Estimates for ideal, clean interfaces

Q: What does surrogate r2SCAN+rVV10 give for a CsCl-type YAg (100)/chalcopyrite-type ZnSnSb2 (100) stack (remark: this method failed a lab check: work of separation)?
A: The work of separation is 2.1 J/m².

Q: What does surrogate r2SCAN+rVV10 give for a tetragonal FePt (001)/cubic ZnS (110) stack (remark: this method failed a lab check: work of separation)?
A: The work of separation is 1.9 J/m².

Task: estimate the surrogate r2SCAN+rVV10 result for a rhombohedral Ti2O3 (0001)/hexagonal PrBr3 (10-10) stack (remark: this method failed a lab check: work of separation).
Answer: work of separation 0.8 J/m²

Q: What does surrogate r2SCAN+rVV10 give for P4/mmm MnPt(001) on I4/mmm Y2BiO2(001)?
A: The work of separation is 2.9 J/m².

Q: What does surrogate r2SCAN+rVV10 give for a tetragonal Ni2B (110)/cubic RuAl (111) stack?
A: The work of separation is 5.8 J/m².

Task: estimate the surrogate r2SCAN+rVV10 result for a hexagonal Re (10-10)/rock-salt ThGe (100) stack.
Answer: work of separation 3.8 J/m²

Task: estimate the surrogate r2SCAN+rVV10 result for an orthorhombic Fe3Al2Si4 (010)/orthorhombic Na2PtO2 (001) stack (remark: this method failed a lab check: work of separation).
Answer: work of separation 1.3 J/m²

Q: What does surrogate r2SCAN+rVV10 give for R-3m Sr3V2O8(0001) on Pnma K2SO4(100)?
A: The work of separation is 0.8 J/m².